Estimates, from a fitted model

Each compound, then its ML-estimated band-gap energy [electronvolts]
In0.96Ga0.04As (No. 216), 0.45
ScKTe3O8, 3.93
NaGdP2S6, 2.87
K3Cr2Fe3S12, 0.90
Sm3SbO7 (No. 63), 4.56
Cu6Ge6O24K12, 2.62
CsBa2Ta0.3Nb2.7O10, 3.33
ErGa3Se6, 2.18